Estimates, from a fitted model

Columns: ML-estimated enthalpy of formation from the elements [eV per atom]; ML-estimated Debye θ [K]; ML-estimated melting temperature T_m [K]; ML-estimated thermal conductivity [W/(m K)]; ML-estimated shear modulus [gigapascals]
AgSbSe, -0.12 150 822 0.52 12.7
palladium chloride PdCl4, -0.41 170 386 3.26 7.8
TlAs3Se3Cl4, -0.50 150 506 0.65 8.5
intermetallic HfAl0.4Zn2.6 (#221), -0.33 320 1419 29.5 58
Co2I2O, -0.65 160 980 2.34 12.7
NbSeO4F, -2.1 320 939 1.72 26.9
EuNi1.94Pt0.06, -0.32 240 1386 10.5 39.8
Y5P3 (P63/mcm), -1.5 330 2259 4.53 45.5
molybdenum silicide MoSi, -0.42 600 2253 24.8 131
Ag8GeO6, -0.51 200 1064 0.96 17.0
Cs4HfCl8, -2.3 140 1000 0.50 7.1
barium rhenium oxide BaReO3 (#221), -2.4 430 2146 16.1 94
Nb6Al4Hg6S27, -0.9 220 1151 0.90 19.4
KO2Y, -3.1 460 2234 6.6 55
Sn2Se3O, -0.69 190 965 2.26 19.0
K2SbO6, -1.2 290 999 1.94 16.6
TaNa7P2O11, -2.6 430 1342 1.41 31.2
silver aluminum silicide Ag16.42Al0.05Si3.95 (#63), 0.05 220 972 48.3 29.9
Cu4Mo, 0.14 340 1301 21.0 60
Li13Ge4 (Pbam), -0.36 420 1026 6.4 24.0
Sm2Ge2O7, -2.9 440 1765 2.56 57
cerium titanium sulfide CeTi2S6, -1.7 300 1451 1.56 27.1
RhPO4, -1.8 490 1306 12.2 60
ruthenium cobalt oxide Ru0.62Co0.38O2 (#136), -1.1 530 1441 10.4 78